Surrogate-model predictions

ML-predicted r2SCAN+rVV10 predicts that In(101)/YTaO4(010) (M′-fergusonite structure) (remark: this method failed a lab check: a work of adhesion's change between two substrates) has a work of separation W_sep of 0.44 J m⁻².
ML-predicted r2SCAN+rVV10 predicts that the monoclinic V2O5(001)/spinel ZnRh2O4(100) interface has a work of separation W_sep of 0.83 J m⁻².
ML-predicted r2SCAN+rVV10 predicts that P63/mmc Zn(0001) on C2/m MgV2O6(001) (remark: this method failed a lab check: work of separation) has a work of separation W_sep of 0.49 J m⁻².
ML-predicted r2SCAN+rVV10 predicts that the rhombohedral Y2C(0001)/A15 Nb3Au(100) interface has a work of separation W_sep of 2.89 J m⁻².
ML-predicted r2SCAN+rVV10 predicts that Cmcm LaRh(111) on Pm-3m ScAl3(110) has a work of separation W_sep of 2.62 J m⁻².
ML-predicted r2SCAN+rVV10 predicts that the tetragonal CuAlSe2(110)/hexagonal LiO(11-20) interface has a work of separation W_sep of 0.9 J m⁻².
ML-predicted r2SCAN+rVV10 predicts that the rhombohedral PdCoO2(0001)/hexagonal Nb5N6(10-10) interface has a work of separation W_sep of 4.61 J m⁻².
ML-predicted r2SCAN+rVV10 predicts that Fddd TiGe2(111) on I4/mmm TiAl3(101) has a work of separation W_sep of 2.8 J m⁻².
ML-predicted r2SCAN+rVV10 gives the WC-type ZrTe(11-20)/rhombohedral YI3(0001) interface (remark: this method failed a lab check: work of separation) a work of separation W_sep of 0.37 J m⁻².
ML-predicted r2SCAN+rVV10 gives Ce(001)/Sr-terminated SrMoO3(001) (cubic perovskite structure) (remark: this method has passed no lab check, and failed one on pairs that react) a work of separation W_sep of 1.38 J m⁻².
ML-predicted r2SCAN+rVV10 predicts that CoAl(110)/BaWO4(101) (scheelite structure) (remark: this method failed a lab check: a work of adhesion's change between two substrates) has a work of separation W_sep of 0.46 J m⁻².
ML-predicted r2SCAN+rVV10 predicts that the cubic SiC2N4(110)/cubic Rb2PtCl6(110) interface has a work of separation W_sep of 0.53 J m⁻².